Neural-network predictions for materials that may not exist

According to ML-r²SCAN+rVV10, amorphous Ge28As23Ga26W23 (remark: a learned potential made the glass) has a Young's modulus of elasticity of 89 GPa.